Rough figures, taken from calculations and perturbed at random.

Estimated unrelaxed W_sep for single-layer arsenene/TaN(100) (approximate r2SCAN+rVV10): 2.37 J m⁻².
Question: For monolayer WSe2 on V(110), what is the unrelaxed W_sep in approximate r2SCAN+rVV10? Answer: 1.33 J m⁻².
The approximate r2SCAN prediction for the rigid work of separation of HfTa on amorphous HfSiO4 (remark: a learned potential made the glass) is 2.53 J m⁻².
Q: What is the approximate r2SCAN+rVV10 unrelaxed W_sep for single-layer phosphorene/Al(111)? A: 0.61 J m⁻².
Property: rigid work of separation; system: largely disordered SrZr/a-Al2O3 (remark: a learned potential made the glass); approximate r2SCAN value: 3.46 J m⁻².
This section concerns single-layer SnS2/ZrC(100) (remark: the sheet didn't stay whole), whose unrelaxed W_sep in approximate r2SCAN+rVV10 is 0.32 J m⁻².
Estimated unrelaxed W_sep for single-layer GaSe/TaSe2 (approximate r2SCAN+rVV10): about 0.40 J m⁻².
Using approximate r2SCAN+rVV10, we find that the unrelaxed W_sep for single-layer HfS2/Cr(110) is 2.2 J m⁻².
[approximate r2SCAN] The rigid work of separation for crystalline Mo3NbC4/a-HfO2, with 2 O/nm² at the interface (remark: a learned potential made the glass) is about 2.8 J m⁻².
When crystalline W3YN4/a-ZrO2, with 4.5 O/nm² at the interface (remark: a learned potential made the glass) is treated with approximate r2SCAN, the rigid work of separation is 4.1 J m⁻².
Applied to Co3Ru/a-SiO2 (remark: a learned potential made the glass), approximate r2SCAN gives the rigid work of separation as about 0.85 J m⁻².
For reference, the approximate r2SCAN rigid work of separation for Mn3Ni on amorphous SiO2 (remark: a learned potential made the glass) is about 0.8 J m⁻².
Entry for monolayer GaTe on In(101): approximate r2SCAN+rVV10 unrelaxed W_sep = 0.31 J m⁻².
